{"compound": "InAs/In₀.₈₁₂₅Al₀.₁₈₇₅P heterojunction grown on GaAs(001)", "method": "ML-HSE06 + SOC", "remark": "this method failed a lab check", "conduction band offset ΔEc (positive if lower in InAs) [eV]": 0.75}
{"compound": "In₀.₅Ga₀.₅As₀.₉₃₇₅P₀.₀₆₂₅/In₀.₃₁₂₅Al₀.₆₈₇₅As heterojunction grown on InP(001)", "method": "ML-HSE06 + SOC", "remark": "this method failed a lab check", "conduction band offset ΔEc (positive if lower in In₀.₅Ga₀.₅As₀.₉₃₇₅P₀.₀₆₂₅) [eV]": 0.75}
{"compound": "In0.625Al0.25Ga0.125As/Al0.4375Ga0.5625As on GaAs(001)", "method": "ML-HSE06 + SOC", "remark": "this method failed a lab check", "conduction band offset ΔEc (positive if lower in In₀.₆₂₅Al₀.₂₅Ga₀.₁₂₅As) [eV]": 0.60}
{"compound": "In₀.₅Ga₀.₅P/In₀.₈₇₅Ga₀.₁₂₅As₀.₅P₀.₅ heterojunction grown on InP(110)", "method": "ML-HSE06 + SOC", "remark": "this method failed a lab check", "conduction band offset ΔEc (positive if lower in In₀.₅Ga₀.₅P) [eV]": -0.19}
{"compound": "In₀.₃₇₅Ga₀.₆₂₅P/Zn₀.₃₇₅Cd₀.₂₅Mg₀.₃₇₅Se heterojunction grown on InP(001)", "method": "ML-HSE06 + SOC", "remark": "this method failed a lab check", "conduction band offset ΔEc (positive if lower in In₀.₃₇₅Ga₀.₆₂₅P) [eV]": 0.06}
{"compound": "In0.25Ga0.75As0.0625Sb0.9375/In0.1875Al0.375Ga0.4375Sb on GaSb(110)", "method": "ML-HSE06 + SOC", "remark": "this method failed a lab check", "conduction band offset ΔEc (positive if lower in In₀.₂₅Ga₀.₇₅As₀.₀₆₂₅Sb₀.₉₃₇₅) [eV]": 0.43}
{"compound": "InP/In0.3125Ga0.6875P on AlAs0.5625P0.4375(001)", "method": "ML-HSE06 + SOC", "remark": "this method failed a lab check", "conduction band offset ΔEc (positive if lower in InP) [eV]": 0.43}
{"compound": "AlSb/In₀.₃₇₅Al₀.₆₂₅As₀.₈₁₂₅Sb₀.₁₈₇₅ heterojunction grown on GaSb(110)", "method": "ML-HSE06 + SOC", "remark": "this method failed a lab check", "conduction band offset ΔEc (positive if lower in AlSb) [eV]": -0.78}
{"compound": "Al0.875Ga0.125N/ZnO on GaN(0001)", "method": "ML-HSE06 + SOC", "remark": "this method failed a lab check", "conduction band offset ΔEc (positive if lower in Al₀.₈₇₅Ga₀.₁₂₅N) [eV]": -1.49}
{"compound": "Si₀.₃₇₅Ge₀.₆₂₅/Si₀.₉₆₈₇₅Sn₀.₀₃₁₂₅ heterojunction grown on Al₀.₆₂₅Ga₀.₃₇₅As(110)", "method": "ML-HSE06 + SOC", "remark": "this method failed a lab check", "conduction band offset ΔEc (positive if lower in Si₀.₃₇₅Ge₀.₆₂₅) [eV]": -0.33}
{"compound": "GaAs₀.₆₂₅P₀.₃₇₅/Zn₀.₆₈₇₅Cd₀.₃₁₂₅S heterojunction grown on GaAs(110)", "method": "ML-HSE06 + SOC", "remark": "this method failed a lab check", "conduction band offset ΔEc (positive if lower in GaAs₀.₆₂₅P₀.₃₇₅) [eV]": -0.30}
{"compound": "Ge/Si0.78125Ge0.21875 on Ge(001)", "method": "ML-HSE06 + SOC", "remark": "this method failed a lab check", "conduction band offset ΔEc (positive if lower in Ge) [eV]": -0.61}
{"compound": "InP/AlAs₀.₃₁₂₅Sb₀.₆₈₇₅ heterojunction grown on InP(110)", "method": "ML-HSE06 + SOC", "remark": "this method failed a lab check", "conduction band offset ΔEc (positive if lower in InP) [eV]": 0.49}
{"compound": "In₀.₉₃₇₅Al₀.₀₆₂₅As₀.₈₇₅Sb₀.₁₂₅/Hg₀.₄₃₇₅Zn₀.₁₈₇₅Mg₀.₃₇₅Se heterojunction grown on GaSb(001)", "method": "ML-HSE06 + SOC", "remark": "this method failed a lab check", "conduction band offset ΔEc (positive if lower in In₀.₉₃₇₅Al₀.₀₆₂₅As₀.₈₇₅Sb₀.₁₂₅) [eV]": 0.19}
{"compound": "In₀.₈₇₅Ga₀.₁₂₅As/In₀.₈₁₂₅Ga₀.₁₈₇₅P heterojunction grown on InP(001)", "method": "ML-HSE06 + SOC", "remark": "this method failed a lab check", "conduction band offset ΔEc (positive if lower in In₀.₈₇₅Ga₀.₁₂₅As) [eV]": 0.50}
{"compound": "In0.75Ga0.25As0.8125Sb0.1875/MgSe on InP(110)", "method": "ML-HSE06 + SOC", "remark": "this method failed a lab check", "conduction band offset ΔEc (positive if lower in In₀.₇₅Ga₀.₂₅As₀.₈₁₂₅Sb₀.₁₈₇₅) [eV]": 1.03}
{"compound": "AlAs/AlAs0.375Sb0.625 on In0.625Ga0.375As0.375P0.625(001)", "method": "ML-HSE06 + SOC", "remark": "this method failed a lab check", "conduction band offset ΔEc (positive if lower in AlAs) [eV]": 0.17}
{"compound": "Al₀.₆₈₇₅Ga₀.₃₁₂₅P/GaAs₀.₈₇₅P₀.₁₂₅ heterojunction grown on GaP(001)", "method": "ML-HSE06 + SOC", "remark": "this method failed a lab check", "conduction band offset ΔEc (positive if lower in Al₀.₆₈₇₅Ga₀.₃₁₂₅P) [eV]": 0.39}
{"compound": "In₀.₅Al₀.₅As₀.₃₁₂₅P₀.₆₈₇₅/In₀.₀₆₂₅Al₀.₁₈₇₅Ga₀.₇₅As₀.₈₇₅Sb₀.₁₂₅ heterojunction grown on Si₀.₇₁₈₇₅Ge₀.₂₈₁₂₅(001)", "method": "ML-HSE06 + SOC", "remark": "this method failed a lab check", "conduction band offset ΔEc (positive if lower in In₀.₅Al₀.₅As₀.₃₁₂₅P₀.₆₈₇₅) [eV]": 0.07}
{"compound": "Cd₀.₂₅Mg₀.₇₅Se/Al₀.₄₃₇₅Ga₀.₅₆₂₅As₀.₃₁₂₅Sb₀.₆₈₇₅ heterojunction grown on In₀.₁₂₅Al₀.₈₇₅Sb(001)", "method": "ML-HSE06 + SOC", "remark": "this method failed a lab check", "conduction band offset ΔEc (positive if lower in Cd₀.₂₅Mg₀.₇₅Se) [eV]": 0.07}
{"compound": "Al₀.₁₂₅Ga₀.₈₇₅As₀.₄₃₇₅Sb₀.₅₆₂₅/InP heterojunction grown on InP(110)", "method": "ML-HSE06 + SOC", "remark": "this method failed a lab check", "conduction band offset ΔEc (positive if lower in Al₀.₁₂₅Ga₀.₈₇₅As₀.₄₃₇₅Sb₀.₅₆₂₅) [eV]": -0.32}
{"compound": "GaAs₀.₁₂₅Sb₀.₈₇₅/In₀.₉₃₇₅Al₀.₀₆₂₅As heterojunction grown on In₀.₂₅Al₀.₇₅Sb(001)", "method": "ML-HSE06 + SOC", "remark": "this method failed a lab check", "conduction band offset ΔEc (positive if lower in GaAs₀.₁₂₅Sb₀.₈₇₅) [eV]": -0.51}
{"compound": "In₀.₆₈₇₅Al₀.₃₁₂₅As₀.₇₅Sb₀.₂₅/In₀.₂₅Al₀.₃₇₅Ga₀.₃₇₅As₀.₂₅Sb₀.₇₅ heterojunction grown on GaSb(001)", "method": "ML-HSE06 + SOC", "remark": "this method failed a lab check", "conduction band offset ΔEc (positive if lower in In₀.₆₈₇₅Al₀.₃₁₂₅As₀.₇₅Sb₀.₂₅) [eV]": 0.50}
{"compound": "Al₀.₉₃₇₅Ga₀.₀₆₂₅P/GaP₀.₉₃₇₅Sb₀.₀₆₂₅ heterojunction grown on GaP(001)", "method": "ML-HSE06 + SOC", "remark": "this method failed a lab check", "conduction band offset ΔEc (positive if lower in Al₀.₉₃₇₅Ga₀.₀₆₂₅P) [eV]": 0.52}
{"compound": "GaAs₀.₇₅Sb₀.₂₅/In₀.₅Ga₀.₅P heterojunction grown on GaAs(001)", "method": "ML-HSE06 + SOC", "remark": "this method failed a lab check", "conduction band offset ΔEc (positive if lower in GaAs₀.₇₅Sb₀.₂₅) [eV]": 0.15}
{"compound": "In₀.₈₇₅Ga₀.₁₂₅As/In₀.₆₈₇₅Al₀.₃₁₂₅As₀.₇₅Sb₀.₂₅ heterojunction grown on InP(001)", "method": "ML-HSE06 + SOC", "remark": "this method failed a lab check", "conduction band offset ΔEc (positive if lower in In₀.₈₇₅Ga₀.₁₂₅As) [eV]": 0.49}
{"compound": "GaAs0.5625Sb0.4375/In0.625Ga0.375P on InAs(001)", "method": "ML-HSE06 + SOC", "remark": "this method failed a lab check", "conduction band offset ΔEc (positive if lower in GaAs₀.₅₆₂₅Sb₀.₄₃₇₅) [eV]": 0.08}
{"compound": "In₀.₄₃₇₅Ga₀.₅₆₂₅As/InP heterojunction grown on GaAs(110)", "method": "ML-HSE06 + SOC", "remark": "this method failed a lab check", "conduction band offset ΔEc (positive if lower in In₀.₄₃₇₅Ga₀.₅₆₂₅As) [eV]": 0.16}
{"compound": "Al₀.₅Ga₀.₅N/Mg₀.₀₆₂₅Cd₀.₁₈₇₅Zn₀.₇₅O heterojunction grown on GaN(0001)", "method": "ML-HSE06 + SOC", "remark": "this method failed a lab check", "conduction band offset ΔEc (positive if lower in Al₀.₅Ga₀.₅N) [eV]": -1.31}
{"compound": "Al0.6875Ga0.3125P/AlAs0.875P0.125 on Si(110)", "method": "ML-HSE06 + SOC", "remark": "this method failed a lab check", "conduction band offset ΔEc (positive if lower in Al₀.₆₈₇₅Ga₀.₃₁₂₅P) [eV]": -0.15}
{"compound": "In₀.₃₇₅Al₀.₆₂₅P/Al₀.₀₆₂₅Ga₀.₉₃₇₅As₀.₂₅P₀.₇₅ heterojunction grown on AlP₀.₈₇₅Sb₀.₁₂₅(110)", "method": "ML-HSE06 + SOC", "remark": "this method failed a lab check", "conduction band offset ΔEc (positive if lower in In₀.₃₇₅Al₀.₆₂₅P) [eV]": 0.38}
{"compound": "Hg₀.₁₈₇₅Zn₀.₈₁₂₅S₀.₂₅Se₀.₇₅/AlAs heterojunction grown on GaAs(001)", "method": "ML-HSE06 + SOC", "remark": "this method failed a lab check", "conduction band offset ΔEc (positive if lower in Hg₀.₁₈₇₅Zn₀.₈₁₂₅S₀.₂₅Se₀.₇₅) [eV]": 0.52}